Estimated by a model fitted to DFT

{"formula": "Mo3B2 (100) (P4/mbm) on AuSn (10-11) (P63/mmc)", "xc": "ML-r2SCAN+rVV10", "ideal work of separation [J/m^2]": 3.36}
{"formula": "R-3c Ni3C(01-12) on I-42d CuInS2(101)", "xc": "ML-r2SCAN+rVV10", "remark": "this method failed a lab check: work of separation", "ideal work of separation [J/m^2]": 2.35}
{"formula": "I41/amd WB(112) on Fm-3m InTe(100)", "xc": "ML-r2SCAN+rVV10", "ideal work of separation [J/m^2]": 1.45}
{"formula": "indium sulfide (001) (I41/amd) on copper tungsten sulfide (001) (I-42m)", "xc": "ML-r2SCAN+rVV10", "ideal work of separation [J/m^2]": 0.34}
{"formula": "Ibam Ba2ZnBi2(110) on R-3m Ba2NF(0001)", "xc": "ML-r2SCAN+rVV10", "ideal work of separation [J/m^2]": 0.66}
{"formula": "Cu3Au (100) (Pm-3m) on osmium (10-11) (P63/mmc)", "xc": "ML-r2SCAN+rVV10", "ideal work of separation [J/m^2]": 4.95}
{"formula": "niobium (110) (Im-3m) on silicon (111) (Fd-3m)", "xc": "ML-r2SCAN+rVV10", "remark": "this method failed a lab check: work of separation", "ideal work of separation [J/m^2]": 3.71}
{"formula": "P6/mmm YGa2(11-20) on Pbam Y4C5(100)", "xc": "ML-r2SCAN+rVV10", "ideal work of separation [J/m^2]": 1.54}
{"formula": "P4/mmm FePd(101) on P63mc MgTe(10-10)", "xc": "ML-r2SCAN+rVV10", "remark": "this method failed a lab check: work of separation", "ideal work of separation [J/m^2]": 1.17}
{"formula": "TaIr3 (110) (Pm-3m) on magnesium titanate (01-12) (R-3)", "xc": "ML-r2SCAN+rVV10", "remark": "this method failed a lab check: work of separation", "ideal work of separation [J/m^2]": 2.18}
{"formula": "molybdenum disilicide (101) (I4/mmm) on Zr3AlN (001) (Cmcm)", "xc": "ML-r2SCAN+rVV10", "ideal work of separation [J/m^2]": 3.33}
{"formula": "Ti2Se (100) (Pnnm) on HoRh (110) (Pm-3m)", "xc": "ML-r2SCAN+rVV10", "ideal work of separation [J/m^2]": 2.95}
{"formula": "lanthanum tristannide (111) (Pm-3m) on zinc chromite (111) (Fd-3m)", "xc": "ML-r2SCAN+rVV10", "remark": "this method failed a lab check: work of separation", "ideal work of separation [J/m^2]": 1.42}
{"formula": "lanthanum copper oxysulfide (001) (P4/nmm) on SrCuAs (10-10) (P63/mmc)", "xc": "ML-r2SCAN+rVV10", "ideal work of separation [J/m^2]": 1.38}
{"formula": "YGe (001) (Cmcm) on magnesium oxide (100) (Fm-3m)", "xc": "ML-r2SCAN+rVV10", "remark": "this method failed a lab check: work of separation", "ideal work of separation [J/m^2]": 0.63}
{"formula": "Pm-3m HfIr3(100) on R-3m NaHoS2(10-11)", "xc": "ML-r2SCAN+rVV10", "remark": "this method failed a lab check: work of separation", "ideal work of separation [J/m^2]": 1.96}
{"formula": "palladium diselenide (001) (Pbca) on cesium oxide (10-14) (R-3m)", "xc": "ML-r2SCAN+rVV10", "ideal work of separation [J/m^2]": 0.57}
{"formula": "Zr5Al3C (0001) (P63/mcm) on YZn (111) (Pm-3m)", "xc": "ML-r2SCAN+rVV10", "ideal work of separation [J/m^2]": 3.37}
{"formula": "pentatungsten trisilicide (110) (I4/mcm) on aluminum (110) (Fm-3m)", "xc": "ML-r2SCAN+rVV10", "ideal work of separation [J/m^2]": 3.29}
{"formula": "Mo3Te4 (01-12) (R-3) on barium stannate (110) (Pm-3m)", "xc": "ML-r2SCAN+rVV10", "remark": "this method failed a lab check: work of separation", "ideal work of separation [J/m^2]": 0.76}
{"formula": "P4/mbm Mo3B2(110) on Pm-3m MgPd(110)", "xc": "ML-r2SCAN+rVV10", "ideal work of separation [J/m^2]": 3.85}
{"formula": "cadmium selenide (110) (F-43m) on copper indium sulfide (101) (I-42d)", "xc": "ML-r2SCAN+rVV10", "ideal work of separation [J/m^2]": 0.74}
{"formula": "SrBiO3 (010) (P21/c) on barium stannate (110) (Pm-3m)", "xc": "ML-r2SCAN+rVV10", "ideal work of separation [J/m^2]": 2.46}
{"formula": "HfIr3 (111) (Pm-3m) on copper germanium telluride (121) (Imm2)", "xc": "ML-r2SCAN+rVV10", "ideal work of separation [J/m^2]": 2.76}
{"formula": "iridium (001) in contact with lanthanum scandate (010)", "xc": "ML-r2SCAN+rVV10", "remark": "this method failed a lab check: a work of adhesion's change between two substrates", "ideal work of separation [J/m^2]": 1.61}
{"formula": "Zr9S2 (001) (I41/amd) on pentatungsten trisilicide (100) (I4/mcm)", "xc": "ML-r2SCAN+rVV10", "ideal work of separation [J/m^2]": 4.18}
{"formula": "Ti5Al2C3 (0001) (R-3m) on barium tritelluride (101) (P-421m)", "xc": "ML-r2SCAN+rVV10", "remark": "this method failed a lab check: work of separation", "ideal work of separation [J/m^2]": 3.09}
{"formula": "ScRh3 (110) (Pm-3m) on potassium fluoride (100) (Fm-3m)", "xc": "ML-r2SCAN+rVV10", "remark": "this method failed a lab check: work of separation", "ideal work of separation [J/m^2]": 0.82}
{"formula": "AuZn (100) (Pm-3m) on Ba3P14 (010) (P21/c)", "xc": "ML-r2SCAN+rVV10", "remark": "this method failed a lab check: work of separation", "ideal work of separation [J/m^2]": 0.93}
{"formula": "P21/c As2Se3(010) on Imma BaPbO3(121)", "xc": "ML-r2SCAN+rVV10", "ideal work of separation [J/m^2]": 0.71}
{"formula": "YMg (110) (Pm-3m) on LaGa2 (0001) (P6/mmm)", "xc": "ML-r2SCAN+rVV10", "ideal work of separation [J/m^2]": 2.58}
{"formula": "rhenium (0001) in contact with hafnium silicate (100)", "xc": "ML-r2SCAN+rVV10", "remark": "this method failed a lab check: a work of adhesion's change between two substrates", "ideal work of separation [J/m^2]": 0.95}